Task: estimate the ML-DD-RSH-CAM result for Cr on the Mg site in ordered Mg₀.₅Hg₀.₅Se (P3m1, trigonal) (remark: further charges may be stable).
Answer: transition level ε(0/−1) measured from the VBM 1.5 eV